Na2InIrS4 (P2/c), Ce on Na's site, in the growth that favours it most; ML-r2SCAN+rVV10 with HSE06 band edges (remark: further charges may be stable); defect formation enthalpy with the Fermi energy at midgap: 1.8 eV
In2MgCu2S5 (Cm), In antisite on the Mg site, growth conditions most conducive to defect formation; ML-r2SCAN with HSE06 band edges (remark: further charges may be stable); defect formation enthalpy with the Fermi energy at midgap: 0.0 eV
Ba2Cu2S3 (C2/m), interstitial H; an ML model of the study of a defect (r2SCAN+rVV10, against HSE06's band edges) (remark: further charges may be stable); mid-gap defect formation energy in the most favourable chemical-potential limit: 1.3 eV
olivine-type Ca2SiSe4, Bi on the Se site, growth conditions most conducive to defect formation; ML-r2SCAN+rVV10 with HSE06 band edges (remark: further charges may be stable); defect formation enthalpy with the Fermi energy at midgap: 2.4 eV
CaAl2Te4 (P4/nbm), interstitial H, in the growth that favours it most; ML-r2SCAN+rVV10 with HSE06 band edges (remark: further charges may be stable); defect formation enthalpy with the Fermi energy at midgap: 1.8 eV
Co2O3 (R-3c), Co vacancy; an ML model of the study of a defect (r2SCAN+rVV10, against HSE06's band edges, with one trapped carrier's self-interaction removed) (remark: further charges may be stable); mid-gap defect formation energy in the most favourable chemical-potential limit: 4.0 eV
Cu2Te (P43212), interstitial Ag, growth conditions most conducive to defect formation; ML-r2SCAN with HSE06 band edges (remark: further charges may be stable); defect formation enthalpy with the Fermi energy at midgap: 1.6 eV
MgLi2Si (P-43m), Al on the Mg site, growth conditions most conducive to defect formation; ML-r2SCAN with HSE06 band edges (remark: further charges may be stable); defect formation enthalpy with the Fermi energy at midgap: 0.3 eV
Al2YGdO6 (Pmn21), Zn on the Al site, growth conditions most conducive to defect formation; ML-r2SCAN with HSE06 band edges (remark: further charges may be stable); defect formation enthalpy with the Fermi energy at midgap: -0.3 eV
WBaO4 (I41/a), interstitial Mg; an ML model of the study of a defect (r2SCAN, against HSE06's band edges) (remark: further charges may be stable); mid-gap defect formation energy in the most favourable chemical-potential limit: 0.8 eV
SnSrO3 (Pnma), Er on the Sr site, growth conditions most conducive to defect formation; ML-r2SCAN with HSE06 band edges (remark: further charges may be stable); defect formation enthalpy with the Fermi energy at midgap: -0.6 eV
TiSnO4 (F-43m), Al on Ti's site, in the growth that favours it most; ML-r2SCAN with HSE06 band edges (remark: further charges may be stable); defect formation enthalpy with the Fermi energy at midgap: 0.8 eV
In2Ca5S8 (P-3m1), interstitial Mn; an ML model of the study of a defect (r2SCAN+rVV10, against HSE06's band edges) (remark: further charges may be stable); mid-gap defect formation energy in the most favourable chemical-potential limit: 0.2 eV
NbCuO3 (C2/m), Sc on the Nb site, growth conditions most conducive to defect formation; ML-r2SCAN with HSE06 band edges (remark: further charges may be stable); defect formation enthalpy with the Fermi energy at midgap: 0.4 eV
MgSnSe2 (Pna21), Se antisite on the Mg site, growth conditions most conducive to defect formation; ML-r2SCAN+rVV10 with HSE06 band edges (remark: further charges may be stable); defect formation enthalpy with the Fermi energy at midgap: 1.5 eV
AlK3As2 (P-1), Pr on the K site, growth conditions most conducive to defect formation; ML-r2SCAN+rVV10 with HSE06 band edges (remark: further charges may be stable); defect formation enthalpy with the Fermi energy at midgap: 0.7 eV
CeP8Pb9O31 (P21), interstitial Na; an ML model of the study of a defect (r2SCAN, against HSE06's band edges) (remark: further charges may be stable); mid-gap defect formation energy in the most favourable chemical-potential limit: 1.0 eV
Mo3Te2S4 (P-6m2), Mo vacancy, growth conditions most conducive to defect formation; ML-r2SCAN+rVV10 with HSE06 band edges (remark: further charges may be stable); defect formation enthalpy with the Fermi energy at midgap: 3.2 eV
Ac2YK3Te6 (C2/m), Y antisite on the K site, growth conditions most conducive to defect formation; ML-r2SCAN+rVV10 with HSE06 band edges (remark: further charges may be stable); defect formation enthalpy with the Fermi energy at midgap: -0.7 eV
Ga2MgSiN4 (I-42m), Al on the Mg site, growth conditions most conducive to defect formation; ML-r2SCAN with HSE06 band edges (remark: further charges may be stable); defect formation enthalpy with the Fermi energy at midgap: -0.4 eV
Al2Se3 (C2/m), Al antisite on the Se site, growth conditions most conducive to defect formation; ML-r2SCAN+rVV10 with HSE06 band edges (remark: further charges may be stable); defect formation enthalpy with the Fermi energy at midgap: 2.4 eV
chalcopyrite CdSiSb2, interstitial Zn, growth conditions most conducive to defect formation; ML-r2SCAN+rVV10 with HSE06 band edges (remark: further charges may be stable); defect formation enthalpy with the Fermi energy at midgap: 2.0 eV
BiAl2Se4 (P4/nnc), Si on Se's site, in the growth that favours it most; ML-r2SCAN+rVV10 with HSE06 band edges (remark: further charges may be stable); defect formation enthalpy with the Fermi energy at midgap: 2.8 eV
In2Ag2TeSe3 (C2), Ni on the In site, growth conditions most conducive to defect formation; ML-r2SCAN+rVV10 with HSE06 band edges (remark: further charges may be stable); defect formation enthalpy with the Fermi energy at midgap: 1.0 eV
BiMgSr2N (Cmc21), Sr antisite on the Mg site, growth conditions most conducive to defect formation; ML-r2SCAN+rVV10 with HSE06 band edges (remark: further charges may be stable); defect formation enthalpy with the Fermi energy at midgap: 1.1 eV
Be2Si2AsP3 (C2), Al on the As site, growth conditions most conducive to defect formation; ML-r2SCAN with HSE06 band edges (remark: further charges may be stable); defect formation enthalpy with the Fermi energy at midgap: 2.8 eV
Al2Cu2TeS3 (C2), N on the Te site, growth conditions most conducive to defect formation; ML-r2SCAN with HSE06 band edges (remark: further charges may be stable); defect formation enthalpy with the Fermi energy at midgap: 1.9 eV
Ta2Sn2O7 (P2/c), S on the O site; an ML model of the study of a defect (r2SCAN+rVV10, against HSE06's band edges, with one trapped carrier's self-interaction removed) (remark: further charges may be stable); mid-gap defect formation energy in the most favourable chemical-potential limit: 1.4 eV
N2O (Pnma), interstitial H; an ML model of the study of a defect (r2SCAN+rVV10, against HSE06's band edges) (remark: further charges may be stable); mid-gap defect formation energy in the most favourable chemical-potential limit: 2.4 eV
Be4TeSe3 (I-42m), Br on Se's site; an ML model of the study of a defect (r2SCAN+rVV10, against HSE06's band edges) (remark: further charges may be stable); mid-gap defect formation energy in the most favourable chemical-potential limit: 0.9 eV
Hg2MgS3 (Imm2), interstitial Ir; an ML model of the study of a defect (r2SCAN+rVV10, against HSE06's band edges) (remark: further charges may be stable); mid-gap defect formation energy in the most favourable chemical-potential limit: 2.4 eV
GaFeN2 (I-42d), interstitial Li; an ML model of the study of a defect (r2SCAN, against HSE06's band edges) (remark: further charges may be stable); mid-gap defect formation energy in the most favourable chemical-potential limit: 0.8 eV